Approximate values: calculated results with some random noise added.

The value we adopt for the approximate DFT-HSE06 complex binding energy for neutral pair from neutral constituents (positive means attraction) of the (Au(Si)–Al(Si)) defect complex in c-silicon is about 0.95 eV.
Going by approximate DFT-HSE06, the complex binding energy for neutral pair from neutral constituents (positive means attraction) for the (v(C)–Al(Si)) defect complex in 3C-silicon carbide (remark: Al_Si(0) may not be converged) should be about 3.09 eV.
Within the approximate DFT-HSE06 approximation, the complex binding energy for neutral pair from neutral constituents (positive means attraction) for the (N(Se)–N(Se)) defect complex in sphalerite zinc selenide takes the value about 0.27 eV.
The entry for Se on S's site next to a vacancy of S in 2H-MoS2 (P63/mmc) records the approximate DFT-HSE06 complex binding energy for neutral pair from neutral constituents (positive means attraction) as 0.41 eV.
The approximate DFT-HSE06 prediction for the complex binding energy for neutral pair from neutral constituents (positive means attraction) of the (Oᵢ–C(Ge)) defect complex in alpha-germanium is about 0.36 eV.
Within the approximate DFT-HSE06 approximation, the complex binding energy for neutral pair from neutral constituents (positive means attraction) for Mg on Ga's site next to S on As's site in zinc-blende GaAs (F-43m) takes the value 2.02 eV.
The complex binding energy for neutral pair from neutral constituents (positive means attraction) for Al on Hf's site next to Sr on Hf's site in monoclinic HfO2 (P21/c) (remark: the host may rearrange around Al_Hf–Sr_Hf(0); the host may rearrange around Sr_Hf(0)), according to approximate DFT-HSE06, is 1.89 eV.
The complex binding energy for neutral pair from neutral constituents (positive means attraction) for the (Oᵢ–v(Si)) defect complex in beta-silicon nitride (P6₃/m) (remark: v_Si–O_i(0) can rearrange into a lower defect; v_Si–O_i can rearrange into a lower defect; v_Si can rearrange into a lower defect), according to approximate DFT-HSE06, is about 2.51 eV.
Note that the approximate DFT-HSE06 complex binding energy for neutral pair from neutral constituents (positive means attraction) for the (v(Al)–C(As)) defect complex in cubic aluminum arsenide (remark: C_As–v_Al(0) can rearrange into a lower defect; C_As–v_Al can rearrange into a lower defect; v_Al can rearrange into a lower defect) is -0.3 eV.
Approximate DFT-HSE06 puts the complex binding energy for neutral pair from neutral constituents (positive means attraction) for the (Se(As)–S(As)) defect complex in zinc-blende gallium arsenide (remark: the host may rearrange around S_As–Se_As(0)) at -0.12 eV.
Note that the approximate DFT-HSE06 complex binding energy for neutral pair from neutral constituents (positive means attraction) for the (W(Hf)–Sn(Hf)) defect complex in baddeleyite-type hafnium oxide is 0.09 eV.
Our approximate DFT-HSE06 estimate of the complex binding energy for neutral pair from neutral constituents (positive means attraction) for the (Ti(Al)–S(N)) defect complex in wurtzite aluminum nitride (P6₃mc) is about 2.11 eV.
This section concerns P on Si's site next to Si on N's site in β-Si3N4 (P63/m) (remark: P_Si–Si_N(0) can rearrange into a lower defect; P_Si–Si_N can rearrange into a lower defect), whose complex binding energy for neutral pair from neutral constituents (positive means attraction) in approximate DFT-HSE06 is about 4.71 eV.
For the (Cᵢ–Ge(Si)) defect complex in diamond cubic silicon (Fd-3m), we find the approximate DFT-HSE06 complex binding energy for neutral pair from neutral constituents (positive means attraction) to be 0.3 eV.
According to approximate DFT-HSE06, the complex binding energy for neutral pair from neutral constituents (positive means attraction) for the (O(N)–C(Ga)) defect complex in wurtzite gallium nitride equals 1.2 eV.
At the approximate DFT-HSE06 level, the complex binding energy for neutral pair from neutral constituents (positive means attraction) for the (Hf(Zr)–F(O)) defect complex in m-zirconia is about 0.17 eV.
